Estimates for ideal, clean interfaces

compound & method & remark & work of separation W_sep [J/m2] \\
\hline
thorium mononitride (100) (Fm-3m)/potassium fluoride (100) (Fm-3m) interface & estimated r2SCAN+rVV10 & this method failed a lab check: work of separation & 1.07 \\
lanthanum aluminate (10−14) covered by zinc (0001) & estimated r2SCAN+rVV10 & this method failed a lab check: a work of adhesion's change between two substrates & 0.81 \\
Ir2Si (010) (Pnma)/silver tetrafluoroaurate (110) (I4/mcm) interface & estimated r2SCAN+rVV10 & this method failed a lab check: work of separation & 1.6 \\
Fm-3m Al(100) on P6/mmm SrPd5(0001) & estimated r2SCAN+rVV10 & - & 4.65 \\